Surrogate-model predictions for real and hypothetical materials (not simulated directly)

Formula	Symmetry	System	Theory	Remark	Result
β-AlGa₀.₅In₀.₅O₃/β-Ga₁.₇₅In₀.₂₅O₃ heterojunction on a (2̄01) β-Al₀.₂₅Ga₁.₇₅O₃ substrate	-	-	an ML model of a dielectric-dependent hybrid+SOC	this method failed a lab check	conduction band offset ΔEc (positive if lower in β-AlIn₀.₅Ga₀.₅O₃) -0.31 eV
tetragonal BiCs₃Te₃	No. 87	-	ML-HSE	-	high-frequency dielectric constant ε∞ 4.89
In₀.₂₅Al₀.₅₆₂₅Ga₀.₁₈₇₅As/In₀.₁₈₇₅Al₀.₈₁₂₅As₀.₁₂₅P₀.₈₇₅ heterojunction on a (110) Ge substrate	-	-	ML-HSE06+SOC	this method failed a lab check	valence band offset ΔEv (positive if lower in In₀.₁₈₇₅Al₀.₈₁₂₅As₀.₁₂₅P₀.₈₇₅) 0.63 eV
interface between LaS and AlAs(110)	-	-	ML-r²SCAN	-	interface energy 0.62 J/m^2
orthorhombic Ga₂Na(110) slab	No. 65	-	ML-r²SCAN	-	electron work function 3.16 eV
trigonal CsKO₆Se₂Tl₂	No. 164	-	ML-r²SCAN and HSE06	-	static dielectric constant ε0 14.0
P41212 MgAs4(100) on Pbam Bi2Al4O9(010)	-	-	ML-r²SCAN+rVV10 with HSE06 band edges	-	valence band offset ΔEv (positive if lower in Bi₂Al₄O₉) 2.38 eV
Y9NiSeS13	P21/m	-	ML-r²SCAN	without LO-TO splitting	highest-frequency Γ mode without LO–TO splitting 351 1/cm
Pnma GeSe(100) on R-3m CuGaO2(01-12)	-	-	ML-r²SCAN+rVV10	this method failed a lab check	work of separation (WoS) 0.55 J/m^2
triclinic KS₄Sb₂(101̄) slab	No. 2	-	ML-r²SCAN+rVV10	-	E_vac − E_VBM 4.49 eV
non-crystalline silicon lanthanum tantalum scandium oxide (Si₀.₆₉La₀.₁₈Ta₀.₀₇Sc₀.₀₆O₁.₉₁₅)	-	-	ML-r²SCAN	a learned potential made the glass	formation energy per atom (ΔEf) -3.10 eV atom⁻¹
Au(001) on GaPO₄(011̄2)	-	-	ML-r²SCAN+rVV10 with HSE06 band edges	-	barrier height ΦBn 2.75 eV
Sr4La5C18	P4/mmm	-	ML-r²SCAN	-	electrical resistivity at 300 K 29.6 uOhm cm
hexagonal Bi₂ZnZr₆	No. 189	-	ML-r²SCAN	-	electrical resistivity at 300 K 53 uOhm cm
ZrAs on AlGaN2(10-10)	-	-	ML-r²SCAN with HSE06 band edges	this method failed a lab check	barrier height ΦBn 1.50 eV
triclinic BiCs₃O₄(011̄) slab	No. 2	-	ML-r²SCAN	-	E_vac − E_VBM 3.67 eV
P3₁21 GeO₂(101̄1)/Fddd RuAl₂(111) heterostructure	-	-	ML-r²SCAN+rVV10 with HSE06 band edges	-	valence band offset ΔEv (positive if lower in RuAl₂) -4.94 eV
Y6Si2GeO15	C2/c	(20-1) surface	ML-r²SCAN+rVV10	-	E_vac − E_VBM 6.47 eV
Ti2Fe21B6	Fm-3m	(100) surface	ML-r²SCAN	-	surface energy 2.70 J/m^2
Cd₀.₁₂₅Zn₀.₈₇₅Se/Mg₀.₀₆₂₅Zn₀.₉₃₇₅Se heterojunction on a (001) GaAs substrate	-	-	ML-HSE06+SOC	this method failed a lab check	valence band offset ΔEv (positive if lower in Zn₀.₉₃₇₅Mg₀.₀₆₂₅Se) 0.08 eV
Ru(0001) on Si-terminated W₅Si₃(110)	-	-	ML-r²SCAN+rVV10	this method failed a lab check	interfacial cleavage energy 4.42 J/m^2
interface between Nb₃Au₂ and GaN(0001̄)	-	-	ML-r²SCAN with HSE06 band edges	this method failed a lab check	barrier height ΦBn 1.02 eV
rhombohedral LuO₆SbSr₂	No. 148	-	ML-r²SCAN	-	predicted electronic band gap 4.51 eV
monoclinic NRuS	No. 14	-	ML-r²SCAN	-	high-frequency dielectric constant ε∞ (r2SCAN) 18.1
orthorhombic HLiO₁₀P₃V	No. 29	-	ML-r²SCAN+U+rVV10	-	bulk modulus 52 GPa
tetragonal In₉MgY₂(312) slab	No. 123	-	ML-r²SCAN	-	surface energy 0.64 J/m^2
P4/mmm TiAl(110)/P3̄m1 Ba₃MgNb₂O₉(011̄1)	-	-	ML-r²SCAN+rVV10	this method failed a lab check	work of separation (WoS) 2.12 J/m^2
cubic AsN₂₆Y₂₇	No. 225	-	ML-HSE	-	predicted electronic band gap 0.74 eV
non-crystalline K₂₉Si₂₀.₂O₄₂.₇N₈.₁	-	-	ML-r²SCAN+rVV10	a learned potential made the glass	mass per unit volume 2.68 g/cc
BiF3	C2/m	-	ML-r²SCAN+rVV10	-	bulk modulus 73 GPa
La8Mo7O24	P-1	-	ML-r²SCAN+U	-	bulk modulus 166 GPa
non-crystalline S-As-Ge (43 at.% As and 11 at.% Ge, balance S)	-	-	an ML model of a learned potential	-	density (d) 3.27 g/cc